amorphous Ca0.6Ti0.4O1.4 on 4H-SiC by ML-r2SCAN with hybrid band edges (remark: a learned potential made the glass; this method failed a lab check) → conduction band discontinuity (Ca0.6Ti0.4O1.4 relative to 4H-SiC) -0.10 eV